formula  symmetry  case  method  median lifetime of heat-carrying phonons [ps]
AlSiAs4Te3  P-3  at 300 K  ML-r2SCAN+rVV10  25.4
Li$_{2}$Nb$_{2}$SeS$_{3}$  P3m1  at 300 kelvin  ML-r²SCAN  8.0
ScInF₆  R3̄  absolute temperature 300 K  ML-r²SCAN  3.52
Fr3La2Br9  Cmc21  at 300 K  ML-r2SCAN+rVV10  4.4
Li$_{6}$Se$_{2}$SO$_{9}$  Fmmm  at 300 kelvin  ML-r²SCAN  4.9
Li$_{13}$Nd$_{2}$Ta$_{2}$H$_{3}$O$_{15}$  R$\bar{3}$m  at 300 kelvin  ML-r²SCAN  7.1
Ga$_{3}$TaO$_{7}$  R3m  at 300 kelvin  ML-r²SCAN  10.2
InGa3Si4Ag4Te16  C2/c  at 300 K  ML-r2SCAN+rVV10  23.2
Sr3CdTa2O9  P1  at 300 K  ML-r²SCAN  6.1
MoTe$_{2}$O$_{5}$  Pbcn  at 300 kelvin  ML-r2SCAN+U  7.8
Ag$_{2}$MnHfS$_{4}$  I$\bar{4}$2m  at 300 kelvin  ML-r²SCAN  4.8
Mn$_{3}$SiO$_{8}$  P6$_{3}$mc  at 300 kelvin  ML-r2SCAN+U  32.4